* Y3PbO (Pm-3m): ML-r²SCAN G 28 GPa
* VW3N4 (P63mc): ML-GGA-PBEsol G 234 GPa
* TmZnPO (P63mc): ML-r²SCAN G 63 GPa
* V2GaB (P63/mmc): ML-r²SCAN G 125 GPa
* BaIn7 (C222): ML-r²SCAN G 11 GPa
* MgSc2GaTiN5 (P3m1): ML-r²SCAN G 121 GPa
* Y2Zr8Zn2NO4 (Cm): ML-r²SCAN G 79 GPa
* Ca2La2MgTi3O12 (P-1): ML-r²SCAN+rVV10 G 97 GPa
* Hf2Fe3Ni2BO12 (R-3): ML-r²SCAN+U G 80 GPa
* Mo3CrBe3 (Cmcm): ML-r²SCAN G 140 GPa
* Ca12V7TaO32 (P1): ML-r²SCAN G 39 GPa
* Eu3Pd4Si2 (C2/m): ML-r²SCAN G 24 GPa
* Cu3ZrSe3 (P-1): ML-r²SCAN+rVV10 G 28 GPa
* Au3SbBi2 (Cmcm): ML-r²SCAN G 18 GPa
* Mn3Co4Zn (P4/mbm): ML-r²SCAN G 99 GPa
* SrLa2Mn2O7 (I4/mmm): ML-r²SCAN+U G 78 GPa